## CoF4Li in P21/c, at 300 K
ML-r²SCAN+U results
phononic part of the thermal conductivity: 3.49 W/m-K